Estimated by a model fitted to DFT

Crystal	Functional	Remark	Work of interfacial separation [J m⁻²]
Cmcm ScGe2 (010) on a Pm-3m TmAu (110) substrate	ML-predicted r2SCAN+rVV10	-	2.4
P4_2/nmc HfO2 (001) on a R-3m NaLuS2 (10-14) substrate	ML-predicted r2SCAN+rVV10	-	0.7
Pa-3 RuS2 (100) on a R-3c Al2O3 (11-23) substrate	ML-predicted r2SCAN+rVV10	-	0.7
R-3m PdCoO2 (0001) on a P-3m1 BaMg2Bi2 (0001) substrate	ML-predicted r2SCAN+rVV10	this method failed a lab check: work of separation	2.8